Estimated by a model fitted to DFT

crystal & system & theory & E$_{bind}$ (positive if bound) for E$_F$ at the CBM [eV] \\
\hline
4H-SiC & vanadium atom occupying a C lattice site paired with an Al atom occupying a C lattice site & ML-estimated HSE06 & -0.17 \\